Neural-network predictions for known or invented materials (not simulated directly)

ML-r2SCAN with HSE06 band edges run on ZnMnGa4S8 [No. 81], silicon at the gallium position (remark: further charges may be stable) finished: transition level ε(+1/0) measured from the VBM = 2.93 eV
ML-r2SCAN+rVV10 run on film of Rh(001) on Al2O3(01−12) (corundum structure) (remark: this method failed a lab check) finished: work of separation = 1.73 J/m²
ML-HSE06 run on Li2Sr6Ni2OS8 [P-1] finished: predicted band gap Eg = 2.37 eV
ML-r2SCAN run on CsIO3 [R3m], (11-20) surface finished: IP = 6.37 eV
ML-r2SCAN run on crystalline Ag3Cu on an amorphous Al2O3 substrate (remark: a learned potential made the glass; this method failed a lab check) finished: EWF = 4.36 eV
ML-r2SCAN run on Sr4CaSn2Te2WO18 [No. 5] finished: electronic part of the relative permittivity at the r²SCAN level = 3.51
ML-r2SCAN+rVV10 run on Sr5N2Se2 [No. 12] finished: predicted band gap Eg = 1.06 eV
ML-r2SCAN+rVV10 with HSE06 band edges run on Mg2Si(110) on a hexagonal GaN(10-10) substrate finished: hole barrier from Mg2Si into GaN = 2.10 eV
ML-HSE06 with spin–orbit coupling run on AlAs1−xSbx (x = 0.875)–InxGa1−xP (x = 0.8125) heterointerface grown on InP(001) (remark: this method failed a lab check) finished: electron barrier from AlAs0.125Sb0.875 into In0.8125Ga0.1875P = -0.55 eV
ML-r2SCAN+rVV10 with HSE06 band edges run on I41/a BaMoO4(001) on I-42d CuAlS2(101) finished: hole barrier from BaMoO4 into CuAlS2 = -3.32 eV
ML-r2SCAN run on CaSi3C3 [No. 164] finished: G-modulus = 142 GPa
ML-r2SCAN+U run on MgZnAs2O7 [No. 36] finished: G-modulus = 57 GPa
ML-r2SCAN run on BaLaSe2 [No. 166] finished: ωp = 3.77 eV
ML-r2SCAN+rVV10 run on Mg3Sb2As4 [P43212] finished: predicted band gap Eg = 1.19 eV
ML-HSE06 run on MgZn2Co5RhSe11 [No. 216] finished: high-frequency dielectric constant = 11.8
ML-HSE06 with spin–orbit coupling run on GaAs1−xSbx (x = 0.75)–In0.3125Al0.5Ga0.1875P heterointerface grown on In0.375Al0.625As(001) (remark: this method failed a lab check) finished: hole barrier from GaAs0.25Sb0.75 into In0.3125Al0.5Ga0.1875P = 1.23 eV